According to ML-HSE06, MgZnSiSe4 (I-4) has an ε_inf of 5.37.
According to ML-HSE06, KRb2La3Te3O15 (P1) has an ε_inf of 3.31.
According to ML-r2SCAN, Na2In2GeS6 (Cc) has an optical dielectric constant calculated with r2SCAN of 4.41.
According to ML-r²SCAN+U and HSE06, Cu2V2O7 (C2/m) has an ε_inf of 4.44.
At the ML-r2SCAN level, Sr2RuIO6 (P2/c) shows an optical dielectric constant calculated with r2SCAN of 6.60.
At the ML-r²SCAN+U and HSE06 level, C2H7MnO8P (Cmce) shows an ε_inf of 2.41.
According to ML-r2SCAN, LiSr3TaO6 (R-3c) has an ε_inf of 3.67.
According to ML-r2SCAN, ZnSnN2 (Cm) has an optical dielectric constant calculated with r2SCAN of 8.4.
At the ML-r²SCAN and r²SCAN+rVV10 level, BaAg2GeSe3S (P1) shows an ε_inf of 6.83.
According to ML-HSE06, K2Nb3AgF18 (P2/c) has an ε_inf of 2.24.
According to ML-r²SCAN+U and HSE06, Rb2VOF5 (I4mm) has an ε_inf of 2.13.
At the ML-r2SCAN level, CuMg2InTe4 (I-4) shows an optical dielectric constant calculated with r2SCAN of 7.39.